Surrogate-model predictions

ML-HSE run on o-hafnium oxide in Pca21, orthorhombic, Be in an interstitial position neighboring N in an interstitial position (Be_i–N_i) (remark: shallow levels aren't counted) finished: transition level below conduction band (+4/+3) = 4.61 eV
ML-estimated HSE run on 3C-silicon carbide, K substituting for Si neighboring Mg substituting for C (KSi–MgC) finished: binding energy (positive if they attract) (K_Si(-1) + Mg_C(0) → K_Si–Mg_C(-1)) = 4.18 eV
ML-predicted HSE run on α-alumina in R-3c, rhombohedral, Cu substituting for Al neighboring Cu in an interstitial position (Cu_Al–Cu_i) (remark: shallow levels aren't counted) finished: transition level above valence band (+2/+1) = 1.08 eV
ML-predicted HSE run on gallium nitride, Sb substituting for Ga neighboring a N vacancy (SbGa–VN) (remark: shallow levels aren't counted) finished: transition level above valence band (+3/+2) = 1.58 eV